Machine-learning estimates for real and hypothetical materials (not simulated directly):

[ML-r²SCAN] Y2Ti3Si4 [P21/c]: interband ε2 (1.25 eV) = 20.1
[ML-r²SCAN] Mg6Cu5SiNi14 [Pm]: interband ε2 (1.25 eV) = 30.5
[ML-r²SCAN] scandium silicide ScSi2 [Cmmm]: interband ε2 (1.25 eV) = 26.6
[ML-r²SCAN] Ta2CBi2 [R-3m]: interband ε2 (1.25 eV) = 21.0
[ML-r²SCAN] ReTeS [F-43m]: interband ε2 (1.25 eV) = 6.4
[ML-r²SCAN] Sr2MgZn4 intermetallic [I4/mcm]: interband ε2 (1.25 eV) = 29.1
[ML-r²SCAN] lead antimonide Pb2Sb [P4/nmm]: interband ε2 (1.25 eV) = 37.7
[ML-r²SCAN] Ba5CrIn11Ag intermetallic [P3m1]: interband ε2 (1.25 eV) = 35.3
[ML-r²SCAN] Ag5Cr3 intermetallic [Cmmm]: interband ε2 (1.25 eV) = 28.6
[ML-r²SCAN] Sc3FeSn12Ir12 intermetallic [C2/m]: interband ε2 (1.25 eV) = 24.7
[ML-r²SCAN] barium nickel phosphide BaNi4P2 [P42/mnm]: interband ε2 (1.25 eV) = 23.9
[ML-r²SCAN] Dy2As2Si [C2/m]: interband ε2 (1.25 eV) = 14.0
[ML-r²SCAN] hafnium scandium silicide HfSc2Si [Cmcm]: interband ε2 (1.25 eV) = 24.0
[ML-r²SCAN] yttrium scandium sulfide Y2Sc3S6 [C2/m]: interband ε2 (1.25 eV) = 3.14
[ML-r²SCAN] SrLa7Ge16B8Mo8 [I-4m2]: interband ε2 (1.25 eV) = 22.9
[ML-r²SCAN] strontium lithium osmium oxide SrLi3Os2O32 [P2/m]: interband ε2 (1.25 eV) = 0.95
[ML-r²SCAN] LaMg6Fe6 intermetallic [Immm]: interband ε2 (1.25 eV) = 29.9
[ML-r²SCAN] Rh2NiGaTiLa2 [C2/m]: interband ε2 (1.25 eV) = 28.4
[ML-r²SCAN] TaFeCu3 intermetallic [I4mm]: interband ε2 (1.25 eV) = 32.2
[ML-r2SCAN+rVV10] V7Ce14Sb7Te19 [C2/m]: interband ε2 (1.25 eV) = 5.65
[ML-r2SCAN+rVV10] copper aluminum tin telluride Cu2AlSnTe4 [C2/m]: interband ε2 (1.25 eV) = 6.4
[ML-r²SCAN] Mg3Zn6Co4Ir6 intermetallic [P-3c1]: interband ε2 (1.25 eV) = 32.9
[ML-r²SCAN] Sc3Ru3As2W [P-3m1]: interband ε2 (1.25 eV) = 23.2
[ML-r²SCAN] Rh3Ni6Cu4In3ZnCa8 [P-1]: interband ε2 (1.25 eV) = 26.8
[ML-r²SCAN] ScMg2Cu2 intermetallic [C2/m]: interband ε2 (1.25 eV) = 28.7
[ML-r²SCAN] Sc2TeO [R3m]: interband ε2 (1.25 eV) = 18.0
[ML-r²SCAN] YHfAgRh intermetallic [F-43m]: interband ε2 (1.25 eV) = 14.0
[ML-r²SCAN] nickel titanium silicide NiTi2Si20 [Cccm]: interband ε2 (1.25 eV) = 21.0
[ML-r²SCAN] MgZrRhCo intermetallic [C2/m]: interband ε2 (1.25 eV) = 28.3
[ML-r²SCAN] LaRuInN [P4/nmm]: interband ε2 (1.25 eV) = 24.2
[ML-r²SCAN] Sc8Ge3NTe4 [R-3m]: interband ε2 (1.25 eV) = 14.6
[ML-r²SCAN] RbAu2 intermetallic [P63/mmc]: interband ε2 (1.25 eV) = 4.79